# Learned estimates of DFT results for materials that may not exist (not simulated directly)

| Crystal | Symmetry | System | Theory | Remark | Result |
|---|---|---|---|---|---|
| In2PbTe4 | Cccm, orthorhombic | - | ML-r²SCAN+rVV10 | - | incompressibility 28 GPa |
| iron phosphate | Cmcm, orthorhombic | at 300 K | ML-r²SCAN+U | - | phonon thermal conductivity of the isotopically pure crystal 10 W/m·K |
| Ta2O5-La2O3-Nb2O5-HfO2 glass (molar ratio 61.9:18.1:10.5:9.5) | - | - | ML-r²SCAN+rVV10 | a learned potential made the glass | Young modulus 87 GPa |
| Zr3Ir gate electrode on a-Al2O3, with 7 interfacial O atoms per nm² | - | - | ML-r2SCAN | a learned potential made the glass; this method failed a lab check | eWF 3.5 eV |